Estimated by a model fitted to DFT

According to ML-estimated hybrid DFT (HSE06), a phosphorus atom occupying a silicon lattice site next to a zirconium atom occupying a silicon lattice site in 4H-SiC [P6$_3$mc, No. 186] has an association energy for Fermi level at the conduction band minimum (positive = bound) of 0.61 eV.